Q: What does ML-DFT-r2SCAN give for tetragonal Hf2NbPd9 (P4/mmm, tetragonal)?
A: The volume per atom is 15.7 A^3/atom.